# Values estimated by a neural network for real and hypothetical materials (not simulated directly)

Within ML-HSE06, the (001) surface of BaH4V2O8 [P-1] (from the bulk band edges) is found to have an ionization potential of 8.2 eV.
a BaY₂S₄(001) slab [Pnma] (from the bulk band edges) was studied in ML-r2SCAN+rVV10, where its ionization potential equals 5.8 eV.
Within ML-r²SCAN, a NdVO₃(001) slab [Pnma] (from the bulk band edges) (remark: 4f levels left out) is found to have an ionization potential of 3.8 eV.
The (100) surface of TeTi3O9 [C2/c] (from the bulk band edges) was studied in ML-r2SCAN+U, where its ionization potential equals 7.9 eV.